Source of all values: a machine-learned model estimating the named method's output, not calculations or measurements. Some random noise has been added.

Using surrogate r2SCAN, we find that the interfacial segregation energy (energy at the preferred interface site, taking the semiconductor interior as zero) for the Bi-on-Si substitution at the interface of Si(111) with an overlayer of Mo (remark: an idealized interface) is about -0.75 eV.
In surrogate HSE06, the pair binding energy (neutral charge states, negative if unbound) associated with substitutional H on the As site as a nearest neighbour of a single Li interstitial in AlAs (F-43m) is about 0.91 eV.
With surrogate HSE06, the pair binding strength (energy by which the neutral pair lies below its separate neutral constituents) for the Pt interstitial as a nearest neighbour of the Au_i defect in Ge (Fd-3m) is 1.2 eV.
For the interstitial-to-cluster binding energy for a single Cu interstitial attached to a monovacancy with three P substituted in its first shell in Ge (Fd-3m) (remark: all defects neutral), the surrogate HSE06 value is 3.5 eV.
The surrogate r2SCAN data give the dopant segregation energy for interstitial Au placed at the V3Ir-on-Si(001) interface (remark: an idealized interface) as -3.3 eV.
When a layer of NiAl(110) on a substrate of LiAlO2(100) (γ-LiAlO2 structure) with F at 0.59 monolayer coverage sandwiched between them (remark: this method failed a lab check: a work of adhesion's change between two substrates) is treated with surrogate r2SCAN+rVV10, the relaxed work of adhesion is about 0.8 J/m2.
The surrogate r2SCAN prediction for the dopant segregation energy of substitutional Te on the Ge site at the plane of contact between amorphous La2O3 and Ge(001) (remark: an idealized interface; a learned potential made the glass) is -1.53 eV.
Next is the S_i defect placed at the HfZn2-on-Si(110) interface (remark: an idealized interface), where surrogate r2SCAN puts the dopant segregation energy at about -3.2 eV.
If you need the relaxed work of adhesion for a layer of Cu(111) on a substrate of TeO2(101) (paratellurite structure) with a sheet density of 1.0e15 Mn atoms per cm² sandwiched between them (remark: not checked against measurements), surrogate r2SCAN gives 1.5 J/m2.
The short answer is that the surrogate r2SCAN work of separation (relaxed separated slabs minus the joined interface, per unit area, with the impurity on its preferred side) for the Pd(111)/ZrO2(111) (baddeleyite structure) interface after the addition of O at a coverage of 1/2 ML (remark: not checked against measurements) is 0.58 J/m².
In the case of Cr at an interstitial site and an interstitial Zn atom side by side in Al2O3 (C2/m), the defect-pair binding energy (all species neutral, positive for attraction) from surrogate HSE06 is about 0.2 eV.
Note on the W-on-In substitution and a vacancy on the Zn sublattice side by side in crystalline InGaZnO4, with Ga and Zn ordered in rows: binding energy (separated minus paired, all defects neutral) with surrogate HSE06 is 1.81 eV.
